Machine-learning estimates, not calculations

| Crystal | Symmetry | System | Theory | Result |
|---|---|---|---|---|
| SiGe, ordered as zinc blende (the real alloy is random) | - | nearest-neighbor pair of substitutional P on the Ge sublattice and Co at a Si site | ML-estimated HSE06 | binding energy (positive if they attract) (between neutral defects) 1.44 eV |
| HfSiO4 | I41/amd | substitutional Mo on the Si sublattice paired with a H_i interstitial | ML-estimated HSE06 | Fermi-level-dependent binding energy at the conduction band's bottom 0.01 eV |
| monoclinic HfO2 | - | complex of calcium substituting for hafnium and nickel in place of one hafnium atom | ML-predicted HSE06 | binding energy evaluated at the conduction band's bottom -0.96 eV |
| diamond cubic Si | - | Lu on Si's site next to Sb on Si's site | ML-predicted HSE06 | energy released by the reaction Lu_Si(0) + Sb_Si(+1) → Lu_Si–Sb_Si(+1) 0.32 eV |
| 4H-SiC | P63mc | F_Si substitutional defect as a nearest neighbour of a single Co interstitial | surrogate HSE06 | complex binding energy for total charge +2 1.12 eV |
| monoclinic ZrO2 | P21/c | Ta_Zr-Co_i pair | estimated HSE06 | binding energy (Fermi level at the conduction band's bottom) 0.51 eV |
| c-BN | - | S-on-N substitution as a nearest neighbour of one Fe atom in place of a host B atom | ML-predicted HSE06 | equilibrium binding energy at the valence band's top -0.83 eV |
| zinc-blende GaP | - | La on Ga's site next to Si on Ga's site | surrogate HSE06 | binding energy (positive if they attract) (La_Ga(0) + Si_Ga(+1) → La_Ga–Si_Ga(+1)) 0.16 eV |